{"compound": "rock-salt HfO", "method": "ML-r2SCAN+rVV10", "predicted band gap Eg [eV]": 0.00}
{"compound": "CdAgSb", "space_group": "#25", "method": "ML-r2SCAN meta-GGA", "predicted band gap Eg [eV]": 0.00}
{"compound": "Cs2Se3", "space_group": "Cmc21", "method": "ML-optB86b-vdW", "predicted band gap Eg [eV]": 0.71}
{"compound": "C6H13Cl3O9S2", "space_group": "#2", "method": "ML-r2SCAN+rVV10", "predicted band gap Eg [eV]": 4.62}